Predictions of a model fitted to DFT (not simulated directly).

When Mn2CoSn2B2 (space group I-4m2) is calculated with ML-DFT-r2SCAN, the energy of formation is -0.04 eV per atom.

We ran ML-DFT-r2SCAN on Pt$_6$La$_2$Sb (space group C2/m, no. 12) and found that its shear modulus is 44.7 GPa.

When the (010) face of Bi$_{10}$In$_5$S$_{14}$O$_7$ (space group C2/m, no. 12) is calculated with ML-DFT-r2SCAN, the work function is 4.17 eV.

When diffusion of interstitial O in MnTi$_2$O (space group P6$_3$/mmc, no. 194) (path: the easiest) is calculated with ML-r2SCAN on a learned potential's paths, the migration barrier is 1.52 eV.

We ran ML-DFT-HSE06 on a F antisite on the Ce site in trigonal CeF6Li2 (space group P-31m) (remark: further charges may be stable) and found that its transition level above valence band (+1/0) is 1.55 eV.

We ran ML-r2SCAN+U on MnBiTeO$_6$ (space group P4$_2$nm, no. 102) (at a temperature of 300 K) and found that its isotopically pure lattice thermal conductivity is 4.5 W/(m K).

We ran ML-r2SCAN+rVV10 on CaBi2 (space group Cmcm) and found that its predicted band gap is 0.00 eV.

We ran ML-r2SCAN+rVV10 with HSE06 band edges on a Cmcm Hf$_3$AlN(001) contact to Fm$\bar{3}$m NaF(100) (remark: this method failed a lab check) and found that its electron barrier is 1.50 eV.

We ran ML-r2SCAN+rVV10 on bilayer Ta2PdTe6 (remark: this method failed a lab check) and found that its work of separation is 0.352 J/m².

When melt-quenched amorphous Pb$_{0.47}$B$_{0.3}$Si$_{0.23}$O$_x$N$_y$ (N/(N+O) = 0.12) is calculated with ML-r2SCAN+rVV10 (remark: a learned potential made the glass), the Young's modulus is 42.1 GPa.

When the ML BiOI/Re(10$\bar{1}$0) interface is calculated with ML-r2SCAN+rVV10 with HSE06 band edges (remark: this method failed a lab check), the electron barrier is -0.52 eV.

When the (110) face of Ca$_4$GeN$_4$ (space group Cmm2, no. 35) (from the bulk band edges) is calculated with ML-DFT-r2SCAN, the ionization potential is 2.88 eV.